README: all listed values are machine-learned estimates of what the stated method would give and should not be cited as calculations or measurements. Some random noise has been added.

Next is an interstitial Pt atom in the first coordination shell of the Zn interstitial in monoclinic ZrO2, where ML-HSE06 puts the pair binding strength (energy by which the neutral pair lies below its separate neutral constituents) at 0.1 eV.
Applied to one B atom in place of a host W atom and a single S vacancy side by side in monolayer WS2, ML-HSE06 gives the binding energy (cost of moving the two defects far apart, all species neutral) as 1.3 eV.
In the ML-HSE06 description of the nearest-neighbour configuration of O substituting for N and the B_i defect in AlN (P63mc), the association energy (energy released on pairing, with all species neutral) is 0.53 eV.
For reference, the ML-HSE06 defect-pair binding energy for the nearest-neighbour configuration of interstitial N and an interstitial Sc atom in GaSb (remark: all defects neutral) is 2.2 eV.
In the ML-HSE06 description of the nearest-neighbour configuration of interstitial Ag and Te occupying one N site in wurtzite GaN, the binding energy (drop in energy from two distant neutral defects to one neutral pair) is 0.1 eV.
According to ML-HSE06, the defect-pair binding energy (all species neutral, positive for attraction) for an extra S atom between lattice sites in the first coordination shell of an extra C atom between lattice sites in rutile GeO2 equals about 1.36 eV.
Applied to the nearest-neighbour pair of N occupying one O site and As substituting for O in tetragonal SrTiO3, ML-HSE06 gives the association energy (energy released on pairing, with all species neutral) as 1.3 eV.
Note that the ML-HSE06 binding energy (energy released when two neutral defects form a neutral pair) for the H_i defect with Li at a site normally held by Ga as its nearest neighbour in InGaAs2 is 1.94 eV.
In the case of one Sb atom in place of a host Se atom in the first coordination shell of the H_Se substitutional defect in zinc-blende ZnSe, the neutral-state binding energy from ML-HSE06 is 1.1 eV.
Evaluating the neutral binding energy (referenced to the two isolated neutral defects, positive if pairing is favoured) for one Li atom in an interstitial position and the vanadium-on-Ga substitution on neighbouring sites in β-Ga2O3 with ML-HSE06 gives about 0.5 eV.
The binding energy (drop in energy from two distant neutral defects to one neutral pair) that ML-HSE06 assigns to a vacant Zn site in the first coordination shell of C at an interstitial site in zinc-blende ZnSe is about 2.7 eV.
The ML-HSE06 functional places the binding energy (drop in energy from two distant neutral defects to one neutral pair) for a complex of Si substituting for O and substitutional Mo on the Hf site at nearest-neighbour separation in polar orthorhombic HfO2 at 1.4 eV.
Next is the first-neighbour pair formed by the Hf interstitial and the S_i defect in In2O3, where ML-HSE06 puts the pair stabilization energy (energy saved by combining two neutral defects into a neutral complex) at 2.8 eV.
Note on a defect pair in LaAlO3 (R-3c) with the Na_i defect next to the Ta_La substitutional defect: binding energy (cost of moving the two defects far apart, all species neutral) with ML-HSE06 is about 3.1 eV.
